At the ML-r2SCAN+D3 level, melt-quenched amorphous Ge₆Si₂₂S₇₂ (at.%) (remark: a learned potential made the glass) shows a formation energy of -0.47 eV/atom.
According to ML-r2SCAN+rVV10, CaCdZn₂Se₄ in Ima2 has a bulk modulus of 51.2 GPa.
According to ML-r2SCAN, quasi-harmonic to first order, Mg4CdS5 in R-3m has a mean linear thermal expansion at 300 K by r2SCAN of 16.4 10⁻⁶/K.
At the ML-r2SCAN+rVV10 with HSE06 band edges level, monolayer SnS2 on ZrSiTe (remark: this method failed a lab check) shows an electron barrier of 0.30 eV.
At the ML-r2SCAN level, crystalline W3AlN4 on amorphous HfO2 (remark: a learned potential made the glass) shows a unrelaxed work of separation of 2.11 J/m².
According to ML-HSE06+SOC, the interface of GaSb₀.₇₅As₀.₂₅ with In₀.₁₂₅Al₀.₈₇₅As₀.₅₆₂₅Sb₀.₄₃₇₅ grown on InP(001) (remark: this method failed a lab check) has an electron barrier from the first layer into the second of 0.25 eV.
At the ML-r2SCAN+rVV10 level, monolayer PdSe2 on VTe2 shows a unrelaxed work of separation of 0.27 J/m².
At the ML-r2SCAN level, a dilute solid solution of ruthenium in fcc magnesium metal shows a heat of solution from its element of 0.08 eV.